A fitted model's guesses for real and hypothetical materials (not simulated directly)

With ML-HSE06 + spin-orbit coupling, we obtain for gallium arsenide/In0.3125Al0.6875As0.9375P0.0625 (substrate: GaAs(001)) (remark: this method failed a lab check) an electron barrier from the first layer into the second of 0.19 eV.